ML estimates for known or invented materials.

ruthenium diboride-structured RuB2(210)–W(110) interface; ML-r2SCAN+rVV10 (remark: this method failed a lab check); work of separation 4.68 J/m²
β-NaFeO2-structured MgSiN2(100)–CuPd(110) interface; ML-r2SCAN+rVV10 (remark: this method failed a lab check); work of separation 2.16 J/m²